ML-r2SCAN+rVV10 predicts that BaH40C28SeN8 in C2/c has a formation energy per atom of -0.12 eV/atom. ML-r²SCAN gives orthorhombic BaCa2Al6C6 in Pnma a formation energy per atom of -0.23 eV/atom. ML-r²SCAN predicts that YScMg6 in P-43m has a formation energy per atom of -0.03 eV/atom. ML-r²SCAN gives Sr6MgPd in Amm2 a formation energy per atom of -0.15 eV/atom. ML-r²SCAN gives rhombohedral ZrCuAl2 in R-3m a formation energy per atom of -0.48 eV/atom. ML-r2SCAN+rVV10 predicts that triclinic C14H10O2N2Br2 in P-1 has a formation energy per atom of -0.10 eV/atom. ML-r²SCAN predicts that rhombohedral Bi2MnO4 in R3m has a formation energy per atom of -1.39 eV/atom. ML-r2SCAN+rVV10 gives Zr3O5Te in P21/m a formation energy per atom of -3.27 eV/atom.